Surrogate-model predictions

| Formula | System | Method | Result |
|---|---|---|---|
| monoclinic HfO2 | extra, interstitial Hf atom beside Ba at a Hf site | ML-estimated HSE06 | fixed-charge binding energy for Ba_Hf(-2) + Hf_i(+1) → Ba_Hf–Hf_i(-1) 1.11 eV |
| α-Al2O3 | In on the Al site beside a Be atom occupying an Al site | ML-estimated HSE06 | complex binding energy, Be_Al(+2) + In_Al(0) → Be_Al–In_Al(+2) 0.24 eV |